Machine-learning estimates, not calculations

Within estimated r2SCAN+rVV10, a film of cubic Au(100) on cubic Li₃NbO₄(110) (remark: this method failed a lab check: work of separation) is found to have a work of separation W_sep of 0.61 J m⁻².
Within estimated r2SCAN+rVV10, Co(0001) deposited on Ni₂Si(100) (remark: this method has passed no lab check, and failed one on pairs that react) is found to have a work of separation W_sep of 3.65 J m⁻².
a film of orthorhombic CrB(010) on orthorhombic Sn₂S₃(001) was studied in estimated r2SCAN+rVV10 (remark: this method failed a lab check: work of separation), where its work of separation W_sep equals 2.38 J m⁻².
Within estimated r2SCAN+rVV10, Im-3m Ta(111) on P4/mmm TiAl(110) is found to have a work of separation W_sep of 3.64 J m⁻².
a film of cubic BaTe(100) on tetragonal AgIn₅Se₈(001) was studied in estimated r2SCAN+rVV10, where its work of separation W_sep equals 0.44 J m⁻².
Within estimated r2SCAN+rVV10, a film of cubic Fe(100) on hexagonal Ti₂AlN(101̄0) is found to have a work of separation W_sep of 2.74 J m⁻².
Within estimated r2SCAN+rVV10, a film of cubic Ag(110) on cubic YPt₃(110) is found to have a work of separation W_sep of 3.61 J m⁻².
Fd-3m Bi2Ir2O7(111) on Fm-3m Rb2PtCl6(111) was studied in estimated r2SCAN+rVV10 (remark: this method failed a lab check: work of separation), where its work of separation W_sep equals 0.87 J m⁻².
Within estimated r2SCAN+rVV10, a film of cubic ScB₁₂(100) on orthorhombic Sr₂Sn(100) (remark: this method failed a lab check: work of separation) is found to have a work of separation W_sep of 1.73 J m⁻².
Pa-3 PdSb2(110) on I-4 BAsO4(100) was studied in estimated r2SCAN+rVV10 (remark: this method failed a lab check: work of separation), where its work of separation W_sep equals 0.57 J m⁻².
Fm-3m SrF2(110) on Pna21 BiInO3(010) was studied in estimated r2SCAN+rVV10, where its work of separation W_sep equals 0.85 J m⁻².
R-3m RbSmSe2(10-11) on Pnma Ca2SiO4(100) was studied in estimated r2SCAN+rVV10, where its work of separation W_sep equals 0.81 J m⁻².
a film of orthorhombic Co₂Si(100) on orthorhombic Ba₂ZnBi₂(010) was studied in estimated r2SCAN+rVV10 (remark: this method failed a lab check: work of separation), where its work of separation W_sep equals 1.72 J m⁻².
a film of rhombohedral LiRhO₂(101̄4) on hexagonal BN(0001) was studied in estimated r2SCAN+rVV10, where its work of separation W_sep equals 0.69 J m⁻².
Within estimated r2SCAN+rVV10, a film of rhombohedral Ni₃Se₂(101̄1) on tetragonal TiAl₃(001) is found to have a work of separation W_sep of 2.57 J m⁻².
Within estimated r2SCAN+rVV10, P63/mmc Tb(10-10) on R-3m MoB2(10-14) is found to have a work of separation W_sep of 3.7 J m⁻².
a film of cubic Bi₂Ru₂O₇(110) on cubic Nb₃Pt(110) was studied in estimated r2SCAN+rVV10, where its work of separation W_sep equals 4.76 J m⁻².
a film of tetragonal TiAl(101) on cubic CoCr₂O₄(111) was studied in estimated r2SCAN+rVV10 (remark: this method failed a lab check: work of separation), where its work of separation W_sep equals 3.04 J m⁻².
P63/mmc BN(0001) on F-43m CdSe(111)A was studied in estimated r2SCAN+rVV10, where its work of separation W_sep equals 0.24 J m⁻².
Within estimated r2SCAN+rVV10, a film of orthorhombic HfSi(210) on hexagonal YCu₅(101̄0) is found to have a work of separation W_sep of 2.69 J m⁻².
a film of orthorhombic TiSi(001) on rhombohedral SrNiF₆(101̄0) was studied in estimated r2SCAN+rVV10 (remark: this method failed a lab check: work of separation), where its work of separation W_sep equals 2.98 J m⁻².
Within estimated r2SCAN+rVV10, a film of rhombohedral Al₂O₃(011̄2) on triclinic Ca₂V₂O₇(101) is found to have a work of separation W_sep of 1.26 J m⁻².
Fm-3m ScSb(100) on R-3m RbTmO2(10-11) was studied in estimated r2SCAN+rVV10 (remark: this method failed a lab check: work of separation), where its work of separation W_sep equals 0.41 J m⁻².
Within estimated r2SCAN+rVV10, P63/mmc Nb4AlC3(0001) on Pm-3m NbIr3(100) is found to have a work of separation W_sep of 6.26 J m⁻².
Within estimated r2SCAN+rVV10, a film of cubic Au(100) on tetragonal CuInTe₂(001) (remark: this method failed a lab check: work of separation) is found to have a work of separation W_sep of 1.43 J m⁻².
Within estimated r2SCAN+rVV10, a film of orthorhombic VB(001) on hexagonal TaSi₂(0001) is found to have a work of separation W_sep of 4.97 J m⁻².
a film of orthorhombic TaB(001) on cubic TbHg(111) was studied in estimated r2SCAN+rVV10, where its work of separation W_sep equals 3.17 J m⁻².
Within estimated r2SCAN+rVV10, a film of tetragonal CuGaS₂(101) on trigonal Ge₃N₄(101̄0) is found to have a work of separation W_sep of 1.38 J m⁻².
Al₃Sc(111) deposited on Ta-terminated Ta₂AlC(0001) was studied in estimated r2SCAN+rVV10 (remark: this method has passed no lab check, and failed one on pairs that react), where its work of separation W_sep equals 3.94 J m⁻².
Within estimated r2SCAN+rVV10, a film of cubic NaCl(100) on cubic CsH(100) is found to have a work of separation W_sep of 0.2 J m⁻².
Within estimated r2SCAN+rVV10, a film of cubic TiW(100) [bcc (100)] on cubic VIr₃(111) is found to have a work of separation W_sep of 4.97 J m⁻².
Within estimated r2SCAN+rVV10, R-3m KLaO2(10-14) on Fm-3m RbCl(100) is found to have a work of separation W_sep of 0.34 J m⁻².